Predictions of a model fitted to DFT for possibly hypothetical materials (not simulated directly)

- Dy2Ti2W3O16 (space group P3221): ML-r2SCAN, quasi-harmonic to first order average linear CTE at 300 K (r2SCAN) 4.6 ppm/°C